Properties predicted by machine learning for real and hypothetical materials.

We ran ML-r2SCAN on Mg8Rh2Zn [C2/m] and found that its elastic constant (C12) is 44 GPa.